Machine-learning estimates, not calculations

β-Si3N4 (P63/m), Sb on Si's site next to a vacancy of N by estimated hybrid DFT (HSE06) -> binding energy of the complex for Sb_Si• + Vac_N• ⇌ (Sb_Si-Vac_N)•• (positive if bound) 1.04 eV
cubic boron arsenide, nearest-neighbor Y_B–Sr_B pair by ML-predicted hybrid DFT (HSE06) -> binding energy of the complex for Sr_B′ + Y_B× ⇌ (Sr_B-Y_B)′ (positive if bound) 0.11 eV
diamond cubic Si (Fd-3m), interstitial K next to interstitial Ni by ML-hybrid DFT (HSE06) -> binding energy of the complex for neutral defects (positive if bound) 0.04 eV
carbon (Fd3̄m, cubic), nearest-neighbor Vac_C–Pd_C pair by estimated hybrid DFT (HSE06) -> binding energy of the complex for Pd_C′′ + Vac_C′ ⇌ (Pd_C-Vac_C)′′′ (positive if bound) 7.39 eV
α-stannous oxide (P4/nmm, tetragonal), nearest-neighbor Mnᵢ–B_Sn pair by ML-hybrid DFT (HSE06) -> binding energy of the complex for B_Sn× + Mnᵢ•• ⇌ (B_Sn-Mnᵢ)•• (positive if bound) 1.63 eV
monoclinic zirconium dioxide (P2₁/c, monoclinic), nearest-neighbor Vac_O–Fe_Zr pair by ML-estimated hybrid DFT (HSE06) -> binding energy of the complex for Fe_Zr′′ + Vac_O• ⇌ (Fe_Zr-Vac_O)′ (positive if bound) 1.07 eV
4H-silicon carbide (P6₃mc, hexagonal), nearest-neighbor Naᵢ–Vac_Si pair by estimated hybrid DFT (HSE06) -> binding energy of the complex for Fermi level in the middle of the gap (positive if bound) 1.84 eV
α-aluminum oxide (R3̄c, rhombohedral), nearest-neighbor P_O–Cl_O pair by ML-estimated hybrid DFT (HSE06) -> binding energy of the complex for Cl_O• + P_O••• ⇌ (Cl_O-P_O)•••• (positive if bound) -0.32 eV